Surrogate-model predictions

ML-predicted HSE06 run on α-Al2O3 (space group R-3c), Li on Al's site next to Y on Al's site finished: pair binding energy for Li_Al[0] + Y_Al[0] -> (Li_Al–Y_Al)[0] (positive if bound) = 0.74 eV
ML-predicted HSE06 run on beta-Ga2O3 (space group C2/m), Zr on Ga's site next to interstitial F (remark: shallow levels aren't counted) finished: (+/0) charge transition level below the CBM = 3.35 eV